{"compound": "CeMgZn2(111)", "space_group": "#225", "method": "ML-r²SCAN", "vacuum work function [eV]": 3.49}
{"compound": "Ga2Hf3Si4", "space_group": "P312", "system": "(0001) surface", "method": "ML-r²SCAN+rVV10", "vacuum work function [eV]": 4.40}